# Learned estimates of DFT results for possibly hypothetical materials (not first-principles results)

- Cu2Al2O5 (C2/m, #12), neutral copper vacancy, μ_Cu at the Cu-rich limit: ML-r²SCAN ΔE_f 2.1 eV
- BiSc3Te2 (Immm, #71), neutral tellurium vacancy, μ_Te at the Te-rich limit: ML-r2SCAN+rVV10 ΔE_f 3.6 eV